Estimates for ideal, clean interfaces

{"compound": "I-42d CdGeAs2(101) on Imma Zn2SnO4(001) [spinel (100)]", "method": "surrogate r2SCAN+rVV10", "ideal work of separation (W_sep) [J/m²]": 0.91}
{"compound": "PtSi(100) grown on SrCaSn(100)", "method": "surrogate r2SCAN+rVV10", "remark": "this method failed a lab check: work of separation", "ideal work of separation (W_sep) [J/m²]": 1.86}